Approximate values: calculated results with some random noise added.

Our approximate hybrid DFT (HSE06) estimate of the solute segregation energy ΔE_seg referenced to a bulk-like site in Ge for N in place of Ge or Si at the interface of Ge on Si(001) (1.69×10¹⁴ per cm²) (remark: another sort of site lies lower) is -0.4 eV.
Within approximate r2SCAN+rVV10, the ideal work of separation (W_sep) for a film of Ti2AlC(0001) (P6_3/mmc) on CdSe(110) (F-43m) (remark: this method failed a lab check: work of separation) comes to about 2.7 J m⁻².
What does approximate hybrid DFT (HSE06) give for the energy for In-site substitution in the In0.5Al0.5As interior with respect to the main interfacial site of Ge_Al, Ge_Ga or Ge_In at the In0.5Al0.5As/In0.5Ga0.5As(001) interface (2D concentration of 1.44×10¹⁴ atoms per cm²)? 0.1 eV.
System: the oxygen-fluorine pair (O_i–F_O) in cubic O3Y2 (remark: the host may rearrange around F_O–O_i(+1); F_O–O_i(-1) has rearranged away from the named sites); functional: approximate hybrid DFT (HSE06); trap depth Ec − Et (+/−): 4.74 eV.
Going by approximate hybrid DFT (HSE06), the complex binding energy (energy cost of separating the pair) for neutral defects for Al on Hf's site next to In on Hf's site in monoclinic HfO2 (P21/c) (remark: the host may rearrange around Al_Hf–In_Hf(0)) should be about 2.20 eV.
The value we adopt for the approximate DFT (r2SCAN) binding energy of the solute-vacancy pair (positive when bound) of vacancy-mediated nickel diffusion on the titanium sublattice in hcp Ti (P6_3/mmc) is about 0.1 eV.
Our approximate r2SCAN+rVV10 with HSE06 band edges estimate of the conduction band discontinuity ΔEc (positive if higher in MoSi2N4) for MoSi2N4 on BiTeI is about 1.76 eV.
In the approximate PBE0 description of the yttrium-carbon pair (Y_Zr–C_O) in monoclinic ordered Hf0.5Zr0.5O2 (Pc, ordered alloy structure), the trap level Et − Ev (2−/3−) is 4.42 eV.
According to approximate r2SCAN+rVV10, the ideal work of separation (W_sep) for a film of Sr2PdO3(001) (Immm) on PbClF(001) (P4/nmm) equals about 0.47 J m⁻².
Approximate hybrid DFT (HSE06) puts the trap depth Ec − Et (0/2−) for the strontium-magnesium pair (Sr_La–Mg_Al) in rhombohedral AlLaO3 at 4.8 eV.
Approximate hybrid DFT (HSE06) predicts the trap depth Ec − Et (+/−) for a substitutional silicon impurity at the lanthanum site in hexagonal La2O3 (P-3m1) to be about 0.3 eV.
The approximate r2SCAN+rVV10 with HSE06 band edges functional places the p-SBH for C2/m CuAl(001) on P4mm BaTiO3(100) (remark: this method failed a lab check: a barrier's change between two metals on one substrate) at about 2.7 eV.
Estimated solute segregation energy ΔE_seg referenced to a bulk-like site in Ge for the GaAs/Ge(001) heterojunction with Te replacing an interfacial Ge atom (2D concentration of 0.78×10¹⁴ atoms per cm²) (approximate DFT (r2SCAN)): about -0.4 eV.
Approximate hybrid DFT (HSE06) predicts the metastable trap depth Ec − Et (3−/4−) for the tungsten-carbon pair (W_Hf–C_O) in monoclinic ordered Hf0.5Zr0.5O2 (Pc, ordered alloy structure) (remark: some electrons of C_O–W_Hf(-4) may be the host's own) to be about 0.71 eV.
Next is 1L-MoTeS/1L-CdI2, where approximate r2SCAN+rVV10 with HSE06 band edges puts the conduction band discontinuity ΔEc (positive if higher in MoTeS) at about -1.49 eV.
Q: What is the approximate hybrid DFT (HSE06) metastable trap depth Ec − Et (0/−) for the hydrogen-fluorine pair (H_i–F_O) in monoclinic HfO2? A: -0.11 eV.
